These calculated values have been blurred a little, so none is exact.

The predicted W_sep (unrelaxed) for an AlRu gate electrode on a-HfO2 (remark: a learned potential made the glass), using approximate DFT (r2SCAN), is 2.27 J/m^2.
Within approximate r2SCAN+rVV10, the W_ad (unrelaxed) for the ML GaTe/Cu(110) interface comes to 0.66 J/m^2.
If approximate r2SCAN+rVV10 is used for the ML WSSe (Se side down)/Sb(01-12) interface, the resulting W_ad (unrelaxed) is 0.52 J/m^2.
Our approximate DFT (r2SCAN) estimate of the W_sep (unrelaxed) for a largely disordered Zr3Os gate electrode on a-Al2O3, with 4.5 O/nm² at the interface (remark: a learned potential made the glass) is 3.39 J/m^2.
